Estimates, from a fitted model

# ML-estimated highest phonon frequency [cm-1]; ML-estimated average volume per atom [Å³ per atom]; ML-estimated melting temperature [K]
MgGe4Au, 251, 20.0, 796
MgCuO2, 581, 9.64, 1874
Mg4Bi4Zn3PtO15, 719, 13.24, 1375
CdSnAg2S4 (I-42m), 342, 24.2, 1162
GdRh4P12, 478, 15.65, 1604
RbNaPtC2, 1834, 22.6, 1191
TbGa3(BO3)4, 1346, 9.54, 1539
GaSb0.9P0.1, 316, 27.5, 973
AlTe, 408, 29.4, 1198
Zn2MnWO6 (P21/c), 801, 11.17, 1559
Cd2ZnSi2O7, 998, 12.21, 1531
Ni3O2Sn2, 478, 13.61, 1148
ZrS2Br12, 425, 33.1, 419
Ca2NdO4, 601, 14.70, 2115
Ba2Al3FeH15, 1806, 10.76, 889
Mn0.88Fe0.12CO3, 1455, 10.41, 1275
Eu3KF10, 473, 14.13, 1251
K6CaO4 (Pnna), 355, 20.3, 1127
SnGeO4, 852, 10.64, 1726
CaCu3Ge4Se12, 309, 24.3, 934
Li3PS3, 555, 18.26, 943
InP0.95Sb0.05 (F-43m), 322, 25.7, 1230
K3GeF7, 589, 15.53, 939
LiAsS2O9, 1315, 12.32, 716